Formula  Symmetry  Functional  Remark  Result
ScTiSbO₆  Pnc2  ML-TASK  -  predicted VBM–CBM gap 3.45 eV
tetragonal TiSb₂(110) with a tetragonal Cu₂CdSnS₄(001) overlayer  -  ML-r2SCAN+rVV10  this method failed a lab check  separation work 1.04 J m⁻²
Li3Ca3Rh4N4  Immm  ML-DFT-LDA  -  shear modulus 53 GPa
Na2Zn6Ga3AgO12  P-3m1  ML-r2SCAN meta-GGA  -  shear modulus 52 GPa